Ba$_{2}$GdSbO$_{6}$ [R$\bar{3}$], interstitial hydrogen atom; ML-HSE06 (remark: further charges may be stable); transition level below conduction band (0/-1) 1.50 eV
Ti$_{3}$V$_{3}$Ga$_{2}$ [R32]; ML-r2SCAN; interband ε2 (2 eV) 24.9
RbAgSe$_{3}$ [C2/c]; ML-r²SCAN+SOC; r2SCAN gap with the coupling 0.79 eV
AgBe2AlTe4 [I-42m], point defect Vac_Al, growth conditions giving the lowest defect formation energy; ML-r²SCAN+rVV10 with HSE06 band edges (remark: further charges may be stable); formation energy with Fermi level at valence band top (charge -1) 2.33 eV